Estimates for ideal, clean interfaces

ZrC(100) on top of tetragonal MoO2(100) | ML-predicted r2SCAN+rVV10 | work of separation W_sep: 1.22 J/m2
NiB(010) on top of AgAlSe2(101) | ML-predicted r2SCAN+rVV10 (remark: this method failed a lab check: work of separation) | work of separation W_sep: 1.29 J/m2